Machine-learning estimates, not calculations

| Formula | Case | Theory | Remark | Transition level above valence band (+3/+2) [eV] |
|---|---|---|---|---|
| zinc-blende CSi | complex formed by a C vacancy and C-site vanadium | ML-predicted HSE06 | shallow levels aren't counted | 0.69 |